Estimated by a model fitted to DFT

K<sub>2</sub>SO<sub>4</sub> (100)/Mg<sub>2</sub>GeO<sub>4</sub> (111) stack
functional: surrogate r²SCAN+rVV10
work of separation: 1.4 J/m²

Pd (110)/rhombohedral Ga<sub>2</sub>O<sub>3</sub> (0001) stack
functional: surrogate r²SCAN+rVV10
remark: this method failed a lab check: work of separation
work of separation: 1.5 J/m²

Zr (0001) on top of aluminium diboride-structured MgB<sub>2</sub> (10−11)
functional: surrogate r²SCAN+rVV10
remark: this method has passed no lab check, and failed one on pairs that react
work of separation: 3.9 J/m²

Ca (001) on top of ZrO<sub>2</sub> (001) (tetragonal zirconia type)
functional: surrogate r²SCAN+rVV10
remark: this method failed a lab check: a work of adhesion's change between two substrates
work of separation: 1.5 J/m²

Ni (110)/YH<sub>2</sub> (110) stack
functional: surrogate r²SCAN+rVV10
work of separation: 2.7 J/m²

Pnma PtSi(101) on P63/mcm Hf5Ge3(10-11)
functional: surrogate r²SCAN+rVV10
work of separation: 3.3 J/m²

P63/mmc V2GaC(0001) on P6/mmm CoSn(0001)
functional: surrogate r²SCAN+rVV10
work of separation: 5 J/m²

NiSb (10-10)/LaNi<sub>2</sub> (100) stack
functional: surrogate r²SCAN+rVV10
work of separation: 2.5 J/m²

Sm<sub>2</sub>O<sub>2</sub>S (0001)/CdF<sub>2</sub> (111) stack
functional: surrogate r²SCAN+rVV10
work of separation: 1.6 J/m²

SrRuO<sub>3</sub> (010)/Ru<sub>2</sub>Si (001) stack
functional: surrogate r²SCAN+rVV10
work of separation: 2.8 J/m²

LaTe (100)/Ga (001) stack
functional: surrogate r²SCAN+rVV10
work of separation: 1.4 J/m²

WN (10-10)/Nb<sub>2</sub>C (100) stack
functional: surrogate r²SCAN+rVV10
work of separation: 3.2 J/m²

Mo<sub>3</sub>Te<sub>4</sub> (01-12)/YZn (100) stack
functional: surrogate r²SCAN+rVV10
work of separation: 1.9 J/m²

Fm-3m Cu(110) on R-3m RbSmS2(0001)
functional: surrogate r²SCAN+rVV10
remark: this method failed a lab check: work of separation
work of separation: 0.3 J/m²

I4/mmm Pa(101) on Fdd2 Sr3As4(110)
functional: surrogate r²SCAN+rVV10
remark: this method failed a lab check: work of separation
work of separation: 2.7 J/m²

Fd-3m LiGa(111) on P-3m1 Sc2C(0001)
functional: surrogate r²SCAN+rVV10
work of separation: 1.6 J/m²